Estimates, from a fitted model

Working with Y<sub>0.08</sub>Ca<sub>4</sub>B<sub>3</sub>Lu<sub>0.92</sub>O<sub>10</sub>? Remember its ML-estimated static dielectric constant is 8.
Working with Ag3ScSe4? Remember its ML-estimated Debye temperature is 120 K.